Machine-learning estimates, not calculations

When the CaO (001)–Sr (111) interface is calculated with ML-predicted r2SCAN+rVV10 (remark: this method failed a lab check: a work of adhesion's change between two substrates), the work of interfacial separation per unit area is 0.36 J m-2. We ran ML-predicted r2SCAN+rVV10 on a HgCdO2 (11-1)/cubic C (110) stack and found that its interface separation energy is 1.76 J m-2. We ran ML-predicted r2SCAN+rVV10 on Cmcm SrSn(001) on I4/mcm Nb5Si3(100) and found that its interface separation energy is 1.94 J m-2. When a MnSb (10-10)/PdAs2 (100) stack is calculated with ML-predicted r2SCAN+rVV10, the interface separation energy is 1.53 J m-2. We ran ML-predicted r2SCAN+rVV10 on P63/mmc Os(0001) on P21212 Pd7Se4(010) and found that its interface separation energy is 3.03 J m-2. When a LaNi2 (111)/LiGa (111) stack is calculated with ML-predicted r2SCAN+rVV10, the interface separation energy is 1.81 J m-2. When P4/mmm MnIr(110) on F-43m GaAs(111)A is calculated with ML-predicted r2SCAN+rVV10 (remark: this method failed a lab check: work of separation), the interface separation energy is 2.34 J m-2. When an Y3Ge4 (001)/ZrGe2 (010) stack is calculated with ML-predicted r2SCAN+rVV10, the interface separation energy is 2.13 J m-2. When an In4Se3 (010)/MgGeAs2 (001) stack is calculated with ML-predicted r2SCAN+rVV10, the interface separation energy is 0.57 J m-2. We ran ML-predicted r2SCAN+rVV10 on Fm-3m Co2MnSn(100) on P4/mmm TiAl(001) and found that its interface separation energy is 5.53 J m-2. We ran ML-predicted r2SCAN+rVV10 on a Cr5B3 (101)/ScSe (100) stack and found that its interface separation energy is 2.53 J m-2. We ran ML-predicted r2SCAN+rVV10 on a ScSb (100)/Ba3Nb2O8 (01-12) stack (remark: this method failed a lab check: work of separation) and found that its interface separation energy is 0.89 J m-2. When a Tm (10-11)/HfC (100) stack is calculated with ML-predicted r2SCAN+rVV10, the interface separation energy is 2.73 J m-2. When a Pb (100)/ZrS3 (001) stack is calculated with ML-predicted r2SCAN+rVV10 (remark: this method failed a lab check: work of separation), the interface separation energy is 0.4 J m-2. When a rhombohedral MoS2 (0001)/BaMg2P2 (0001) stack is calculated with ML-predicted r2SCAN+rVV10, the interface separation energy is 0.43 J m-2. When a RuAl2 (001)/CaMg2Bi2 (0001) stack is calculated with ML-predicted r2SCAN+rVV10, the interface separation energy is 1.6 J m-2. We ran ML-predicted r2SCAN+rVV10 on the MoC (10−10)–Al (111) interface (remark: this method has passed no lab check, and failed one on pairs that react) and found that its work of interfacial separation per unit area is 3.37 J m-2. We ran ML-predicted r2SCAN+rVV10 on a NiBr2 (0001)/hexagonal CdSe (10-10) stack and found that its interface separation energy is 0.21 J m-2. When a TiTc (110)/NbRu (101) stack is calculated with ML-predicted r2SCAN+rVV10, the interface separation energy is 6 J m-2. When a V3Ge (100)/TiAl3 (101) stack is calculated with ML-predicted r2SCAN+rVV10, the interface separation energy is 3.84 J m-2. We ran ML-predicted r2SCAN+rVV10 on a Fe3C (010)/Zn (0001) stack and found that its interface separation energy is 3.28 J m-2. When a LaYO3 (001)/Na3OCl (110) stack is calculated with ML-predicted r2SCAN+rVV10, the interface separation energy is 1.24 J m-2. We ran ML-predicted r2SCAN+rVV10 on a ScSi (010)/Zr3AlN (021) stack and found that its interface separation energy is 2.37 J m-2. We ran ML-predicted r2SCAN+rVV10 on a BaB2Se6 (001)/Sc2Se3 (001) stack and found that its interface separation energy is 0.45 J m-2.